Properties predicted by machine learning for possibly hypothetical materials (not calculations).

1. Ca3Mg2Sc4Zn4Pt in Imm2: ML-r²SCAN plasma frequency 2.77 eV
2. amorphous N79P21 oxide: ML-r²SCAN+rVV10 (remark: a learned potential made the glass) energy of formation ΔEf -1.33 eV atom⁻¹